Rough figures, taken from calculations and perturbed at random.

When Al on Ge's site next to a vacancy of Ge in diamond-cubic Ge (Fd-3m) (remark: Al_Ge–v_Ge(-2) may not be converged) is treated with approximate hybrid DFT (HSE06), the binding energy Eb for neutral pair from neutral constituents (isolated defects minus complex) is about 1.21 eV.
The predicted lowest energy found relative to the nearest-neighbour configuration for defects 4.99 Å apart in charge state +4 for an oxygen divacancy (V_O–V_O) in monoclinic HfO2, using approximate DFT (r2SCAN), is 0.03 eV.
System: a Hf–P defect pair (Hf_Si–P_Si) in β-Si3N4; functional: approximate hybrid DFT (HSE06); metastable transition level (3−/4−) below Ec: about 0.29 eV.
Result for the Si0.5Ge0.5/Ge(001) interface (remark: the alloy is an ordered stand-in), approximate DFT (r2SCAN) level, conduction band discontinuity ΔEc (positive if higher in Si0.5Ge0.5): about -0.21 eV.
Note on In on Ga's site next to Li on Ga's site in β-Ga2O3 (C2/m) (remark: the host may rearrange around In_Ga–Li_Ga(+2)): binding energy Eb for Fermi level at the host's own trapped hole's level (isolated defects minus complex) with approximate hybrid DFT (HSE06) is 0.8 eV.
The hole Schottky barrier for YRh on H-terminated diamond(001) (remark: this method failed its lab check), according to approximate r2SCAN with HSE06 band edges, is about 1.24 eV.
With approximate HSE06+SOC, the valence band discontinuity ΔEv (positive if higher in In0.4375Ga0.5625As) for In0.4375Ga0.5625As/In0.5625Al0.4375As0.875Sb0.125, pseudomorphic on InP(110) is about -0.12 eV.
Applied to B in place of Ge or Si at the interface of Si0.5Ge0.5 on Si(001) (0.84×10¹⁴ per cm²) (remark: the alloy is an ordered stand-in), approximate DFT (r2SCAN) gives the energy change on moving the impurity from bulk silicon to the interface as -0.1 eV.
Next is thallium occupying Ge or Si lattice sites at the interface of germanium on (111)-oriented silicon (1.95×10¹⁴ atoms/cm²), where approximate DFT (r2SCAN) puts the substitutional impurity energy in the third atomic plane of silicon, referenced to the principal interface site at 0.28 eV.
